Estimated by a model fitted to DFT

We ran ML-estimated r2SCAN+rVV10 on a tetragonal CsAuCl3(001)/scheelite-type CaWO4(001) stack and found that its work of separation is 0.22 J/m². When an orthorhombic BaPd(111)/TaN(10-10) (P-6m2) stack is calculated with ML-estimated r2SCAN+rVV10, the work of separation is 1.62 J/m². We ran ML-estimated r2SCAN+rVV10 on a cubic LaZn(100)/TiAl3-type NbGa3(112) stack and found that its work of separation is 2.51 J/m². We ran ML-estimated r2SCAN+rVV10 on Pnnm PtGe2(110) on P6/mmm LaGa2(10-12) and found that its work of separation is 2.35 J/m². When a tetragonal Nb5Te4(110)/cubic NaCl(100) stack is calculated with ML-estimated r2SCAN+rVV10 (remark: this method failed a lab check: work of separation), the work of separation is 0.19 J/m². When a body-centered cubic Ta(111)/hcp Er(0001) stack is calculated with ML-estimated r2SCAN+rVV10, the work of separation is 3.39 J/m². We ran ML-estimated r2SCAN+rVV10 on Fm-3m RbCl(100) on F-43m GaN(100) and found that its work of separation is 1.03 J/m². When a ζ-Fe2N-type W2C(111)/MgCu2-type YNi2(100) stack is calculated with ML-estimated r2SCAN+rVV10, the work of separation is 4.17 J/m². We ran ML-estimated r2SCAN+rVV10 on an α-Ga(100)/hexagonal VB2(10-11) stack and found that its work of separation is 2 J/m². We ran ML-estimated r2SCAN+rVV10 on P63/mcm Zr5Al3C(10-11) on I4/mmm Th2N2Te(103) (remark: this method failed a lab check: work of separation) and found that its work of separation is 1.92 J/m². When a tetragonal AlInP2(001) [zincblende (100)]/orthorhombic Cs2Se3(010) stack is calculated with ML-estimated r2SCAN+rVV10, the work of separation is 0.58 J/m². When a cubic PtAl(111)/cubic BAs(111)B stack is calculated with ML-estimated r2SCAN+rVV10 (remark: this method failed a lab check: work of separation), the work of separation is 2.89 J/m². We ran ML-estimated r2SCAN+rVV10 on a hexagonal Hf(0001)/orthorhombic Bi2SiO5(100) stack (remark: this method failed a lab check: work of separation) and found that its work of separation is 5.22 J/m². When a film of Hf(0001) on Ta2Si(101) (CuAl2 type) is calculated with ML-estimated r2SCAN+rVV10 (remark: this method has passed no lab check, and failed one on pairs that react), the work of separation is 4.18 J/m². We ran ML-estimated r2SCAN+rVV10 on a cubic LaRh2(110)/cubic ZrB12(110) stack and found that its work of separation is 4.11 J/m². When a rhombohedral Sb(01-15)/tetragonal VNi3(112) stack is calculated with ML-estimated r2SCAN+rVV10, the work of separation is 2.26 J/m².